Machine-learning estimates, not calculations

| Formula | Space group | Case | Theory | Remark | Result |
|---|---|---|---|---|---|
| zircon-type ZrSiO4 | - | Ge_Si-Mn_Si pair | ML-predicted HSE06 | shallow levels aren't counted | transition level below conduction band (+1/0) 4.64 eV |
| α-Al2O3 | R-3c | Cu on Al's site next to Zr on Al's site | ML-HSE06 | shallow levels aren't counted | CBM-referenced depth of ε(0/-1) 4.81 eV |